Machine-learning estimates for possibly hypothetical materials:

a-Ge27As41S32 (at.%); ML-r2SCAN+rVV10 (remark: a learned potential made the glass); formation energy -0.05 eV atom⁻¹
CaBiSbO5 (C2/c); ML-r2SCANh; static k value 20.0
Mn in Au at 600 K; ML-r2SCAN meta-GGA; free energy of grain boundary segregation -0.05 eV
orthorhombic SrPdWO6 (Ibca, No. 73); ML-r2SCAN+rVV10; bulk elastic modulus 117 GPa
cubic Ca3La4Gd2O12 (F-43m, No. 216), at T = 300 K; ML-r2SCAN meta-GGA; kL (no isotope scattering) 3.9 W/m·K
Li(110) on Sr-ended SrHfO3(010) (orthorhombic perovskite structure); ML-r2SCAN+rVV10 (remark: this method failed a lab check); work of separation (WoS) 0.92 J m⁻²
W5Si3/3C-SiC(001); ML-r2SCAN with HSE06 band edges (remark: this method failed a lab check); φBn 0.49 eV
AgIn3GaP3TeS (C2); ML-r2SCAN+rVV10; isotopically pure average lattice thermal conductivity at 300 K (r2SCAN, BTE) 2.87 W/m·K
a-Y34Te47Se19 (at.%); ML-r2SCAN with HSE06's shift (remark: a learned potential made the glass; this method failed a lab check); estimated optical band gap Eg from the Tauc plot 1.61 eV
I-4 Ni3P(110) on C2/m MgV2Se6(001); ML-r2SCAN+rVV10 (remark: this method failed a lab check); work of interfacial separation 1.14 J m⁻²
hexagonal Y5Sc6Ir3Rh (P63/mmc, No. 194); ML-r2SCAN meta-GGA; Drude plasma energy ħΩ_p 1.68 eV
CuGe2Sb2 (I-4); ML-r2SCAN meta-GGA; formation energy from the elements 0.13 eV atom⁻¹
orthorhombic Zr3Re10N20 (Pmma, No. 51); ML-r2SCAN meta-GGA; bulk elastic modulus 250 GPa
amorphous SiO2/HfO2 gate stack with 50% Ce–50% V oxide dipole layer; ML-r2SCAN meta-GGA (remark: a learned potential made the glass; this method failed a lab check; the HfO2 is largely crystalline); threshold voltage shift ΔVth -0.439 V
tetragonal CsMg2GaS4 (I-42m, No. 121), Cl incorporated on the S sublattice; ML-HSE06 hybrid DFT (remark: further charges may be stable); ε(+/0) − Ev 3.28 eV
orthorhombic ScNi5B2 (Immm, No. 71); ML-DFT (PBEsol); room-temperature resistivity 14.8 μΩ cm
(10-1)-oriented monoclinic Cs3NaTiO4 surface (P21/c, No. 14), from the bulk band edges; ML-r2SCAN meta-GGA; ionization potential (IP) 3.32 eV
amorphous Cr54Si46 oxynitride with 31% N; ML-r2SCAN+rVV10 (remark: a learned potential made the glass); formation energy -2.09 eV atom⁻¹
a-In2O3–SnO2–Al2O3 (55.9 mol% In2O3, 30.5 mol% SnO2, 13.6 mol% Al2O3); ML-r2SCAN+rVV10 (remark: a learned potential made the glass); material density 6.36 g/cc
a-Ta2O5–ZrO2–GeO2–TiO2 (20.5 mol% Ta2O5, 39.8 mol% ZrO2, 24.1 mol% GeO2, 15.7 mol% TiO2); ML-r2SCAN with HSE06's shift (remark: a learned potential made the glass; this method failed a lab check); estimated optical band gap Eg from the Tauc plot 4.59 eV
tetragonal SrMg2PtIn (I4mm, No. 107); ML-r2SCAN meta-GGA; Drude plasma energy ħΩ_p 5.36 eV
Cmcm Nb2B3(010) on P-3m1 HfS2(0001); ML-r2SCAN+rVV10 (remark: this method failed a lab check); work of interfacial separation 1.94 J m⁻²
tetragonal SrCoF4 (I41/a, No. 88); ML-r2SCAN+U (remark: without LO-TO splitting); maximum zone-center phonon frequency (no LO-TO splitting) 458 cm-1
interface between crystalline YNbC2 and a-ZrO2, with 4.5 interfacial O atoms per nm²; ML-r2SCAN meta-GGA (remark: a learned potential made the glass; this method failed a lab check); effective workfunction Φ_eff 3.53 eV
a-Al2O3–ZrO2–HfO2 (40.8 mol% Al2O3, 38 mol% ZrO2, 21.1 mol% HfO2); ML-r2SCAN with HSE06's shift (remark: a learned potential made the glass; this method failed a lab check); estimated optical band gap Eg from the Tauc plot 5.51 eV
palladium in aluminum at 400 K; ML-r2SCAN meta-GGA; free energy of grain boundary segregation -0.40 eV
orthorhombic BaRaGa4As4O14 (Cmcm, No. 63); ML-r2SCAN meta-GGA; G 24.3 GPa
F-43m InP(100) on Fm-3m LiF(100); ML-r2SCAN+rVV10 with HSE06 band edges; valence band discontinuity ΔEv (positive if higher in InP) 5.29 eV
La3WN5 (I4/mcm), N vacancy; ML-DD-RSH-CAM (remark: further charges may be stable); ε(+/0) − Ev 1.94 eV
RaSiTeSe2 (Pnma); ML-r2SCAN meta-GGA; formation energy from the elements -1.16 eV atom⁻¹
CPO4 (I-4); ML-r2SCAN meta-GGA; static k value 4.61
Al0.4375Ga0.5625As0.6875P0.3125/AlGaP (Al fraction 0.8125) on GaAs(001); ML-HSE06 with spin–orbit coupling (remark: this method failed a lab check); conduction band discontinuity ΔEc (positive if higher in Al0.8125Ga0.1875P) -0.48 eV